# Machine-learning estimates for known or invented materials (not calculations)

crystal; space group; case; method; remark; result
Tl2GeS4; P21/c; temperature: 300; ML-r2SCAN+rVV10; -; directionally averaged lattice thermal conductivity κ_l at 300 K for a monoisotopic composition (Peierls–Boltzmann equation, r2SCAN) 0.4 W m⁻¹ K⁻¹
rhombohedral Ba6NiPd2Au (10-11) surface; R3; -; ML-r2SCAN; -; work function 2.3 eV
orthorhombic Sr2La2O5 (100) surface; Cmce; -; ML-r2SCAN; -; VBM depth below vacuum 3.7 eV
P3221 SiO2(01-11) on I4/mcm TlInSe2(110); -; -; ML-r2SCAN+rVV10; this method failed a lab check; interfacial work of separation 0.7 J m⁻²
orthorhombic Sc3SiC; Cmcm; -; ML-r2SCAN; -; E_form -0.7 eV/atom
PdS2(001)/Na2S(111) heterojunction; -; -; ML-r2SCAN+rVV10 with HSE06 band edges; -; band offset VBM(PdS2) − VBM(Na2S) 0.1 eV
hexagonal Pt (platinum); P63/mmc; (0001) facet; an ML model of the study of adsorption in HSE06+D4 (starting from r2SCAN's structures); -; H adsorption energy (HSE06+D4) -0.8 eV
interface between a-Be0.9Sc0.1O1.05 and 4H-SiC; -; -; ML-r2SCAN with hybrid band edges; "a learned potential made the glass; this method failed a lab check"; conduction-band offset ΔE_c (Be0.9Sc0.1O1.05 minus 4H-SiC) 1.9 eV
WSe2(0001)/Al6Ge5(10-11) heterojunction; -; -; ML-r2SCAN+rVV10 with HSE06 band edges; -; band offset VBM(WSe2) − VBM(Al6Ge5) -0.6 eV
tetragonal La4Al4Ga4Ge2Ir3Au3; P4mm; -; ML-r2SCAN; -; E_form -0.8 eV/atom
orthorhombic SmAl4Sb5 (110) surface; Imm2; from the bulk band edges; ML-r2SCAN+rVV10; 4f levels left out; VBM depth below vacuum 4.8 eV
amorphous Al–Te–Se (10 at.% Al, 27 at.% Te and 63 at.% Se); -; -; ML-r2SCAN+D3; a learned potential made the glass; formation energy -0.1 eV/atom